Output of a DFT surrogate (not simulated directly)

| Compound | Symmetry | Method | Predicted band gap Eg [eV] |
|---|---|---|---|
| Rb2ZrICl5 | I4mm | ML-hybrid DFT (HSE06) | 3.62 |